Rough figures, taken from calculations and perturbed at random.

For B on C's site next to Sn on C's site in C (Fd-3m), the approximate r²SCAN pairing energy (B_C′ + Sn_C^{×} ⇌ (B_C–Sn_C)′, positive if bound) is -1.57 eV.
Estimated pairing energy (n-type limit, E_F = E_c, positive if bound) for substitutional Li on the Zn site neighboring substitutional Sn on the Ga site in indium gallium zinc oxide (P2/m, alloy in an ordered configuration) (approximate HSE06): about 0.49 eV.
Next is Mg on Hf's site next to Si on Hf's site in HfZrO4 (Pc, an ordered alloy) (remark: the host may rearrange around Mg_Hf–Si_Hf(+1); a lower state of Mg_Hf–Si_Hf(+1) may be missing; the host may rearrange around Mg_Hf(+1); a lower state of Mg_Hf(+1) may be missing), where approximate HSE06 puts the pairing energy (Fermi level at the host's own trapped hole's level, positive if bound) at about 1.2 eV.
For F on O's site next to Hf on Al's site in alpha-Al2O3 (R-3c) (remark: some electrons of F_O–Hf_Al(-3) may be the host's own; some electrons of Hf_Al(-2) may be the host's own), the pairing energy (F_O′ + Hf_Al′′ ⇌ (F_O–Hf_Al)′′′, positive if bound) expected from approximate PBE0 is about 2.84 eV.
The approximate HSE06 prediction for the pairing energy (Fermi level at the host's own trapped hole's level, positive if bound) of substitutional C on the O site neighboring a H interstitial in m-zirconium(IV) oxide (remark: C_O–H_i(+7) may not be converged; C_O(+6) may not be converged) is -0.06 eV.
For substitutional Ca on the Al site neighboring substitutional Ga on the Al site in alpha-aluminum(III) oxide, the pairing energy (E_F = E_v + E_g/2, positive if bound) expected from approximate HSE06 is about 0.01 eV.
We report the approximate HSE06 pairing energy (Fermi level at the host's own trapped hole's level, positive if bound) for a H interstitial neighboring a N interstitial in monoclinic hafnium(IV) oxide (P2_1/c) (remark: H_i–N_i can rearrange into a lower defect; N_i can rearrange into a lower defect) as about -0.43 eV.
We consider substitutional S on the C site neighboring an O interstitial in 4H-carborundum, for which the approximate HSE06 pairing energy (E_F = E_v + E_g/2, positive if bound) is about 0.26 eV.
The value we adopt for the approximate HSE06 pairing energy (p-type limit, E_F = E_v, positive if bound) of In on Zn's site next to N on O's site in wurtzite ZnO (P63mc) (remark: the host may rearrange around N_O(+3)) is about -1.3 eV.
The approximate HSE06 value of the pairing energy (O_S^{×} + H_i^{•} ⇌ (O_S–H_i)^{•}, positive if bound) for substitutional O on the S site neighboring a H interstitial in tungstenite (tungsten(IV) sulfide) (P6_3/mmc) is about 0.9 eV.
This section concerns substitutional Ca on the Al site neighboring substitutional Zn on the Al site in sapphire (aluminum(III) oxide) (remark: the host may rearrange around Ca_Al–Zn_Al(+1)), whose pairing energy (Ca_Al^{•} + Zn_Al^{×} ⇌ (Ca_Al–Zn_Al)^{•}, positive if bound) in approximate HSE06 is 1.28 eV.
Within the approximate r²SCAN approximation, the pairing energy (Mg_Ga′ + v_P^{×} ⇌ (Mg_Ga–v_P)′, positive if bound) for Mg on Ga's site next to a vacancy of P in zinc-blende GaP (F-43m) (remark: v_P can rearrange into a lower defect) takes the value about 1.34 eV.
Using approximate HSE06, we find that the pairing energy (Fermi level at the host's own trapped hole's level, positive if bound) for Al on Zr's site next to C on O's site in HfZrO4 (Pc, an ordered alloy) (remark: the host may rearrange around Al_Zr–C_O(+5); Al_Zr–C_O(+5) may not be converged; the host may rearrange around Al_Zr(+1); the host may rearrange around C_O(+6); C_O(+6) may not be converged) is 1.5 eV.
